ML-DFT (r2SCAN) predicts that Sr12Sc14O33 in I-4 has a formation enthalpy of -3.50 eV per atom.
ML-DFT (r2SCAN) predicts that Bi3PdGe2O11 in P3121 has a formation enthalpy of -1.30 eV per atom.